Estimates, from a fitted model

# ML-estimated atomic volume [Å³]; ML-estimated Young modulus [gigapascals]; ML-estimated formation enthalpy [eV/atom]; ML-estimated Debye temperature θ_D [K]; ML-estimated incompressibility [gigapascals]
InScCe is 27.7 72 -0.50 216 55
AlHg2FeS4 is 22.3 54 -0.66 212 52
SrZrV2O8 is 14.80 92 -2.96 391 67
Cd3Ho (#63) is 23.0 76 -0.33 213 63
In0.9Al0.1F3 is 14.17 52 -2.90 296 19
Tb3Na14Rb2O14 is 14.99 83 -2.14 404 61
Cu2B2PbO6 is 11.89 75 -1.73 321 57
MnCs3F6 is 20.8 30.9 -2.99 194 28
K4In2Se5 is 32.1 24.8 -1.16 170 20
FeBa2H6 is 13.59 63 -0.53 304 42
Bi4AlSc5 is 24.7 93 -0.76 242 69
Nb0.89Ta0.11Se2 is 21.6 68 -0.97 224 48
CaAg4P2 is 18.56 75 -0.34 222 73
B2SeC4N4 is 15.97 19.1 0.15 234 13
In0.1Sm1.9O3 is 15.53 152 -3.68 379 140
LuBFe is 14.06 164 -0.44 347 120
CaH4SeO6 is 10.94 44.3 -1.48 357 40
Bi2Si0.57Ge0.43O5 is 14.07 105 -1.81 310 80
InCsS3O8 is 16.81 31.4 -1.62 235 20
BH2C2Br3NCl is 19.32 12.0 -0.35 160 10
PdLaGe is 22.4 85 -0.98 235 100
Mn2SeO6H2 is 11.17 66 -1.45 371 57
Ca3NdCd2O8 is 14.30 124 -2.55 388 110
Y4I5 (C2/m) is 34.5 38.1 -1.33 173 29
ZnSiF6 is 11.42 73 -3.20 415 29
GaSrNa2F7 is 13.56 57 -3.34 345 50
Zn4Mn2K2Ge4O15 is 14.71 67 -1.99 340 75
AlNdGe2O7 (#11) is 12.26 152 -2.77 475 130
Rh9Pt2Sc6Zr6 is 17.54 126 -0.94 273 150
Ag8V3Gd6Ge9 is 19.18 122 -0.51 277 100
Ba5Ru3Te16 (P63cm) is 31.8 43.3 -0.87 165 39
FeSbRh is 17.13 123 -0.29 277 130